Source of all values: a machine-learned model estimating the named method's output, not calculations or measurements. Some random noise has been added.

Result for the Ru(0001)/YVO4(100) (zircon structure) stack with F at 13.5 atoms per nm² between the layers (remark: not checked against measurements), ML-r2SCAN level, work of adhesion (energy per area to part the interface into relaxed surfaces, leaving the impurity where the energy is lower): 0.0 J/m2.
We report the ML-r2SCAN relaxed adhesion energy (work per area to split the interface, minimized over which surface keeps the impurity) for TaN(10-11) (ε-TaN structure) coated with Y(0001), with 0.83 ML of N at the boundary (remark: not checked against measurements) as about 1.6 J/m2.
The relaxed separation energy per unit area that ML-r2SCAN+rVV10 assigns to Mo-ended A15-type Mo3Si(001) coated with Ag(111), with 9.8 atoms/nm² of F at the boundary (remark: this method has passed no lab check, and failed one on pairs that react) is about 0.52 J/m2.
The relaxed work of adhesion obtained with ML-r2SCAN for the Bi(0001)/V-ended aluminium diboride-type VB2(0001) interface with 5.7 Mn atoms per square nanometre (remark: not checked against measurements) is 2.5 J/m².
ML-r2SCAN+rVV10 puts the relaxed separation energy per unit area for B-ended aluminium diboride-type NbB2(0001) covered first with a sheet density of 5.2e14 F atoms per cm² and then with Ru(0001) (remark: this method has passed no lab check, and failed one on pairs that react) at about 1.21 J/m².
Based on ML-r2SCAN+rVV10, the work of adhesion (energy per area to part the interface into relaxed surfaces, leaving the impurity where the energy is lower) for the Sb(0001)/LaPO4(010) (monazite structure) interface with Cl at a dose of 9.3e14 cm^-2 (remark: this method failed a lab check: a work of adhesion's change between two substrates) is estimated at 0.3 J/m2.
This section concerns In(101) on rock salt-type LiF(110) with N impurities at 7.5e14 cm⁻² trapped beneath the film (remark: this method failed a lab check: a work of adhesion's change between two substrates), whose relaxed film-substrate work of separation in ML-r2SCAN+rVV10 is 0.7 J/m2.
Method: ML-r2SCAN+rVV10; property: relaxed separation energy per unit area; structure: the interface between RuAl(110) and WC-ended W2C(110) (ζ-Fe2N structure) containing C at a dose of 1.3e15 cm^-2 (remark: this method has passed no lab check, and failed one on pairs that react); value: 2.97 J/m².
Property: work of separation (relaxed, with the impurity staying on whichever surface gives the lower energy); system: a layer of Pd(111) on a substrate of delafossite-type PtCoO2(11-20) with F at a coverage of 0.61 ML sandwiched between them (remark: this method has passed no lab check, and failed one on pairs that react); ML-r2SCAN+rVV10 value: 2.4 J/m².
Question: For a layer of Sr(111) on a substrate of N-ended ε-Fe2N-type Ta2N(-12-11) with 0.43 ML of Zr sandwiched between them (remark: this method has passed no lab check, and failed one on pairs that react), what is the work of separation after relaxation in ML-r2SCAN+rVV10? Answer: about 1.64 J/m2.
The predicted relaxed film-substrate work of separation for Au(111) on Pd-ended PdCoO2(0001) (delafossite structure) with 8.3e14 atoms/cm² of N trapped beneath the film (remark: this method has passed no lab check, and failed one on pairs that react), using ML-r2SCAN+rVV10, is 1.4 J/m².
Within ML-r2SCAN+rVV10, the relaxed separation work (lower of the values for leaving the impurity on the film or on the substrate) for rock salt-type LiF(110) coated with Ir(001), with F impurities at 4.5e14 cm⁻² at the boundary (remark: this method failed a lab check: a work of adhesion's change between two substrates) comes to about 0.80 J/m2.
Property: impurity-modified work of separation; system: the CuZn(110)/N-ended tungsten carbide-type TaN(0001) stack with 12.8 atoms/nm² of B between the layers (remark: not checked against measurements); ML-r2SCAN value: 1.96 J/m².
As for a film of Rh(111) on PtSi(011) (MnP structure) with 0.88 ML of B at the interface (remark: not checked against measurements), the work of separation after relaxation with ML-r2SCAN comes out at 2.2 J/m².
Applied to a film of Au(111) on rock salt-type SrO(001) with Cr at 7.6 atoms per nm² at the interface (remark: this method failed a lab check: a work of adhesion's change between two substrates), ML-r2SCAN+rVV10 gives the relaxed film-substrate work of separation as 1.46 J/m².
The ML-r2SCAN+rVV10 value of the work of separation (relaxed, with the impurity staying on whichever surface gives the lower energy) for Sn(100)/Mo-ended cubic perovskite-type SrMoO3(001) with N at 0.80 monolayer coverage between film and substrate (remark: this method has passed no lab check, and failed one on pairs that react) is 0.7 J/m2.
ML-r2SCAN+rVV10 predicts the interfacial work of separation (both surfaces relaxed, impurity retained by the one that binds it more strongly) for Y(0001) on ZrO2(001) (tetragonal zirconia structure) with 2.1 atoms of Cl per square nanometre between them (remark: this method failed a lab check: a work of adhesion's change between two substrates) to be 1.95 J/m².
